{"formula": "Na8SnO6", "sg": "R-3", "xc": "ML-r²SCAN", "remark": "without LO-TO splitting", "top zone-centre optical mode [cm^-1]": 518}
{"formula": "BiAlTeSe₂", "sg": "R3m", "xc": "ML-r2SCAN+rVV10", "remark": "without LO-TO splitting", "top zone-centre optical mode [cm^-1]": 357}
{"formula": "KLi₂Tl₂ScF₈", "sg": "P-3m1", "xc": "ML-r²SCAN", "remark": "without LO-TO splitting", "top zone-centre optical mode [cm^-1]": 583}
{"formula": "Be2Al3BS8", "sg": "P-4", "xc": "ML-r²SCAN", "remark": "without LO-TO splitting", "top zone-centre optical mode [cm^-1]": 644}
{"formula": "Rb₂GeO₃", "sg": "Pnma", "xc": "ML-r²SCAN", "remark": "without LO-TO splitting", "top zone-centre optical mode [cm^-1]": 816}
{"formula": "BeP₂Se₆", "sg": "C2/c", "xc": "ML-r²SCAN", "remark": "without LO-TO splitting", "top zone-centre optical mode [cm^-1]": 565}
{"formula": "strontium hafnium cobalt telluride (Sr₃Hf₂CoTe₉)", "sg": "C2/m", "xc": "ML-r2SCAN+U", "remark": "without LO-TO splitting", "top zone-centre optical mode [cm^-1]": 217}
{"formula": "Mg4ZnCdTe6", "sg": "Ccc2", "xc": "ML-r2SCAN+rVV10", "remark": "without LO-TO splitting", "top zone-centre optical mode [cm^-1]": 271}
{"formula": "holmium cobalt oxide (HoCo₃O₆)", "sg": "C2/m", "xc": "ML-r²SCAN", "remark": "without LO-TO splitting", "top zone-centre optical mode [cm^-1]": 680}
{"formula": "K2NaAl3S6", "sg": "Pca21", "xc": "ML-r²SCAN", "remark": "without LO-TO splitting", "top zone-centre optical mode [cm^-1]": 524}
{"formula": "Li3ErZnCl8", "sg": "Cc", "xc": "ML-r2SCAN+rVV10", "remark": "without LO-TO splitting", "top zone-centre optical mode [cm^-1]": 364}
{"formula": "thallium protactinium tantalum oxide (Tl₂PaTaO₆)", "sg": "Fm-3m", "xc": "ML-r²SCAN", "remark": "without LO-TO splitting", "top zone-centre optical mode [cm^-1]": 777}
{"formula": "yttrium aluminum oxide (Y₆Al₂O)", "sg": "Fm-3m", "xc": "ML-r²SCAN", "remark": "without LO-TO splitting", "top zone-centre optical mode [cm^-1]": 363}
{"formula": "Zn2SnTiN4", "sg": "Pmn21", "xc": "ML-r²SCAN", "remark": "without LO-TO splitting", "top zone-centre optical mode [cm^-1]": 755}
{"formula": "CuAs2O6", "sg": "P-31m", "xc": "ML-PBEsol+U", "remark": "without LO-TO splitting", "top zone-centre optical mode [cm^-1]": 717}
{"formula": "calcium zinc molybdenum nitride (Ca₂ZnMoN₄)", "sg": "Pmn2₁", "xc": "ML-r²SCAN", "remark": "without LO-TO splitting", "top zone-centre optical mode [cm^-1]": 872}
{"formula": "Sc-Fe-Al compound Sc₂Fe₃Al", "sg": "R-3m", "xc": "ML-r²SCAN", "remark": "without LO-TO splitting", "top zone-centre optical mode [cm^-1]": 353}
{"formula": "rubidium sodium cerium bromide (Rb₂NaCeBr₆)", "sg": "Fm-3m", "xc": "ML-r2SCAN+rVV10", "remark": "without LO-TO splitting", "top zone-centre optical mode [cm^-1]": 215}
{"formula": "Na2BeSiPbS6", "sg": "Pna21", "xc": "ML-r²SCAN", "remark": "without LO-TO splitting", "top zone-centre optical mode [cm^-1]": 624}
{"formula": "Cs₂BaAg₂IrCl₈F₄", "sg": "P-3m1", "xc": "ML-r2SCAN+rVV10", "remark": "without LO-TO splitting", "top zone-centre optical mode [cm^-1]": 480}
{"formula": "cesium manganese fluoride (Cs₄MnF₆)", "sg": "R-3c", "xc": "ML-r2SCANh", "remark": "without LO-TO splitting", "top zone-centre optical mode [cm^-1]": 363}
{"formula": "NaSr₂(CO₃)₂Cl₂", "sg": "P-1", "xc": "ML-r²SCAN", "remark": "without LO-TO splitting", "top zone-centre optical mode [cm^-1]": 1592}
{"formula": "aluminum titanium oxide (AlTi₁₅O₃₂)", "sg": "C2", "xc": "ML-r2SCAN+U", "remark": "without LO-TO splitting", "top zone-centre optical mode [cm^-1]": 832}
{"formula": "Ba2YAgSe4", "sg": "P2/m", "xc": "ML-r2SCAN+rVV10", "remark": "without LO-TO splitting", "top zone-centre optical mode [cm^-1]": 189}